# Neural-network predictions (not first-principles results)

With ML-r²SCAN+U, we obtain for WMoZnO6 [#102] (remark: without LO-TO splitting) a highest phonon wavenumber at q = 0 (without LO–TO splitting) of 856 cm^-1. With ML-r²SCAN, we obtain for Mg3P3N7 [#13] (remark: without LO-TO splitting) a highest phonon wavenumber at q = 0 (without LO–TO splitting) of 1194 cm^-1. With ML-r²SCAN with HSE06 band edges, we obtain for a PdSn/AlGaAs2 (001) stack (remark: this method failed a lab check) a Schottky barrier Φn of 0.99 eV. With ML-r²SCAN+rVV10, we obtain for amorphous Ga0.4W0.37Te0.23 (remark: a learned potential made the glass) an energy of formation ΔEf of 0.16 eV/atom.